Estimates, from a fitted model

Columns: ML-estimated direct gap [electron-volts]; ML-estimated bulk modulus [GPa]; ML-estimated hardness [GPa]; ML-estimated highest Raman-active frequency [cm-1]
NaSmO2 5.63 86 4.5 458
RbTmCdTe3 1.99 21.2 1.2 169
EuYO3 3.02 146 9 588
Cs0.98Rb0.02NdTe2 2.35 26.9 1.3 140
Cs2NaBiBr1.3I4.7 2.65 12.9 0.58 160
Zn2In4Ag10S13 1.85 55 1.4 366
Sn0.98In0.02S [Pnma] 1.28 35.0 0.68 277
Co2NiHg4Te8 0.39 41.9 1.3 217
LiGdSe2 [Pnma] 2.60 43.1 1.9 250
SrHoAgTe3 1.55 40.0 1.5 153
BaErAgSe3 2.37 49.3 1.9 182
Mg2Nb2S7 1.50 47.6 2.7 452
Sr5TbSn2SbP6 1.16 49.7 3.5 335
KScTe2 [R-3m] 2.17 32.1 1.4 231
Sr3CaTi4O12 3.79 170 9 769
CuNdZn2O8 2.73 97 5.8 846